# Neural-network predictions for materials that may not exist

PdCu2BaSe4 (I-42m), neutral point defect Vac_Cu, Cu-rich by ML-r2SCAN -> defect formation energy 0.57 eV
Al6MoO12 (R-3), neutral O vacancy, O-rich by ML-r2SCAN -> defect formation energy 4.32 eV
Cd4TeSe3 (Pmm2), neutral Se vacancy, Se-rich by ML-r2SCAN+rVV10 -> defect formation energy 2.84 eV
MgAuGa (P-62m), neutral point defect Vac_Ga, Ga-rich by ML-r2SCAN -> defect formation energy 0.85 eV
Ta2ReOs (Fm-3m), neutral Ta vacancy, Ta-rich by ML-r2SCAN -> defect formation energy 2.69 eV
Y7In3C2 (Cmmm), neutral point defect Vac_Y, Y-rich by ML-r2SCAN -> defect formation energy 2.45 eV
Ga2O3 (Pbca), neutral Ga vacancy, Ga-rich by ML-r2SCAN -> defect formation energy 9.15 eV
Zr2C (dizirconium carbide) (I41/amd), neutral point defect Vac_C, C-rich by ML-r2SCAN -> defect formation energy 2.60 eV
BiTe2S6 (C2/m), neutral point defect Vac_S, S-rich by ML-r2SCAN+rVV10 -> defect formation energy 0.09 eV
Ti3AlN (Cmcm), neutral point defect Vac_Ti, Ti-rich by ML-r2SCAN -> defect formation energy 3.46 eV
Zr2TaC3 (C2/m), neutral point defect Vac_C, C-rich by ML-r2SCAN -> defect formation energy 0.96 eV
CrSb (chromium monoantimonide) (P-6m2), neutral point defect Vac_Sb, Sb-rich by ML-r2SCAN -> defect formation energy 2.32 eV